crystal, space group, theory, static relative permittivity
CoFeF6, #2, ML-r2SCAN+U and HSE06, 8.3
GeCrP2O7, #13, "ML-r2SCAN+U, with HSE06's ε∞", 8.2
potassium oxide, #166, ML-r2SCAN and r2SCAN+rVV10, 7.3
SrCa3Co4F17, #119, ML-r2SCAN+U and HSE06, 8.6
HfTeS4, C2/m, ML-r2SCAN and r2SCAN+rVV10, 64.0
β′-lithium nickel phosphate, -, ML-r2SCAN+U and HSE06, 8.0
BaFe2O(BO3)2, #155, ML-r2SCAN+U and HSE06, 7.2
Rb4VZn6Cl4F15, #14, ML-r2SCAN+U and HSE06, 7.5